Estimates from a network trained on simulations for possibly hypothetical materials (not simulated directly):

Within an ML model of the study of a defect (r²SCAN, against HSE06's band edges), interstitial H in AgCuHgGeTe4 (I-4) (remark: further charges may be stable) is found to have a formation energy of the defect with the Fermi level at mid-gap, under growth conditions that favour it of 1.5 eV. Within an ML model of the study of a defect (r²SCAN, against HSE06's band edges, with one trapped carrier's self-interaction removed), a fluorine-for-oxygen substitution in La3Sb5O12 (I-43m, #217) (remark: further charges may be stable) is found to have a formation energy of the defect with the Fermi level at mid-gap, under growth conditions that favour it of 0.5 eV. Within an ML model of the study of a defect (r²SCAN+rVV10, against HSE06's band edges), a hydrogen interstitial defect in V2W2O11 (R-3m, #166) (remark: further charges may be stable) is found to have a formation energy of the defect with the Fermi level at mid-gap, under growth conditions that favour it of -1.0 eV. A lithium interstitial defect in ordered Hg0.5Cd0.5Te (P-4m2, #115) was studied in an ML model of the study of a defect (r²SCAN+rVV10, against HSE06's band edges) (remark: further charges may be stable), where its formation energy of the defect with the Fermi level at mid-gap, under growth conditions that favour it equals 0.1 eV. Within ML-r²SCAN+rVV10 with HSE06 band edges, Ho on Ti's site in TiS2 (P-3m1) (in the growth that favours it most) (remark: further charges may be stable) is found to have a defect formation energy E^f for a mid-gap Fermi level of 1.3 eV. An oxygen-site vacancy in BaSrAlSbO6 (F-43m, #216) (in the growth that favours it most) was studied in ML-r²SCAN with HSE06 band edges (remark: further charges may be stable), where its defect formation energy E^f for a mid-gap Fermi level equals 0.6 eV. Mg on Ge's site in Ge3N4 (P31c) was studied in an ML model of the study of a defect (r²SCAN, against HSE06's band edges, with one trapped carrier's self-interaction removed) (remark: further charges may be stable), where its formation energy of the defect with the Fermi level at mid-gap, under growth conditions that favour it equals 2.8 eV. Within ML-r²SCAN+rVV10 with HSE06 band edges, a selenium self-interstitial in Ba2LaAlSe5 (Cmc2_1, #36) (in the growth that favours it most) (remark: further charges may be stable) is found to have a defect formation energy E^f for a mid-gap Fermi level of 1.0 eV. Within ML-r²SCAN+rVV10 with HSE06 band edges, an antimony-site vacancy in ordered K1.8Rb1.2SbSe4 (P-1, #2) (in the growth that favours it most) (remark: further charges may be stable) is found to have a defect formation energy E^f for a mid-gap Fermi level of 1.2 eV. An oxygen-site vacancy in BaNaP3O9 (P2_12_12_1, #19) (in the growth that favours it most) was studied in ML-r²SCAN with HSE06 band edges (remark: further charges may be stable), where its defect formation energy E^f for a mid-gap Fermi level equals 1.1 eV. Within an ML model of the study of a defect (r²SCAN, against HSE06's band edges, with one trapped carrier's self-interaction removed), interstitial Al in PbAuO2 (P-1) (remark: further charges may be stable) is found to have a formation energy of the defect with the Fermi level at mid-gap, under growth conditions that favour it of 4.6 eV. Within ML-r²SCAN with HSE06 band edges, a lithium-for-zinc substitution in SrZnPF (P4/nmm, #129) (in the growth that favours it most) (remark: further charges may be stable) is found to have a defect formation energy E^f for a mid-gap Fermi level of -0.3 eV.